{"formula": "NaCdAs", "sg": "Pnma, no. 62", "xc": "ML-r²SCAN", "remark": "without LO-TO splitting", "maximum zone-center phonon frequency (no LO-TO splitting) [cm⁻¹]": 195}
{"formula": "β-Ga1.5In0.5O3/β-Al1.25In0.25Ga0.5O3 heterojunction, coherently strained to (−201)-oriented β-Al0.25Ga1.75O3", "xc": "an ML model of a dielectric-dependent hybrid+SOC", "remark": "this method failed a lab check", "Ec(β-Al1.25In0.25Ga0.5O3) - Ec(β-In0.5Ga1.5O3) [eV]": 0.96}
{"formula": "LaIrPN", "sg": "P4/nmm, no. 129", "xc": "ML-r²SCAN", "predicted Eg [eV]": 0.00}
{"formula": "lead titanate", "sg": "P4mm, no. 99", "case": "substitutional Co impurity at the Ti site", "xc": "ML-r2SCAN with HSE06 band edges", "remark": "further charges may be stable", "(+/0) defect level above the top of the valence band [eV]": 0.16}
{"formula": "Li4Ta3SbO12", "sg": "R3, no. 146", "xc": "ML-r²SCAN", "isotope-pure κph at T = 300 K, averaged over directions (BTE, r2SCAN) [W/(m K)]": 6.4}
{"formula": "TaB on a Si (001) substrate, with As segregated at the interface", "xc": "ML-r²SCAN", "interface energy per unit area [J m⁻²]": 1.85}
{"formula": "Mg (0001) on a Sc-ended ScB2 (0001) substrate", "xc": "ML-r2SCAN+rVV10", "remark": "this method failed a lab check", "separation work [J m⁻²]": 1.92}
{"formula": "KBa2Ta3O10", "sg": "P4/mmm", "case": "(211) surface", "xc": "ML-r²SCAN", "ionization potential (IP) [eV]": 5.66}